Surrogate-model predictions

{"compound": "monoclinic HfO2", "space_group": "P21/c", "system": "Li–B complex (Li_i–B_Hf)", "method": "ML-HSE06", "binding energy for Fermi level at the host's own trapped hole's level (positive means attraction) [eV]": 0.87}
{"compound": "diamond cubic Si", "system": "Fe–Cl complex (Fe_i–Cl_i)", "method": "ML-HSE06", "binding energy for (Cl_i–Fe_i)^{•} formed from Cl_i^{•} + Fe_i^{×} (positive means attraction) [eV]": 0.61}
{"compound": "4H-SiC", "system": "Co at an interstitial site complexed with C-site vanadium", "method": "estimated HSE06", "binding energy for Fermi level at the conduction band minimum (positive means attraction) [eV]": 0.94}
{"compound": "wurtzite AlN", "space_group": "P63mc", "system": "Be–S complex (Be_i–S_N)", "method": "estimated HSE06", "binding energy for Fermi level at the conduction band minimum (positive means attraction) [eV]": 0.44}
{"compound": "InGaZnO4", "space_group": "P2/m", "system": "Sr on Ga's site next to Zr on Zn's site, an ordered alloy", "method": "surrogate HSE06", "binding energy for Fermi level at the conduction band minimum (positive means attraction) [eV]": 0.73}
{"compound": "alpha-Al2O3", "space_group": "R-3c", "system": "Hf–Be complex (Hf_Al–Be_Al)", "method": "estimated HSE06", "binding energy for (Be_Al–Hf_Al)^{••} formed from Be_Al^{•} + Hf_Al^{•} (positive means attraction) [eV]": 0.04}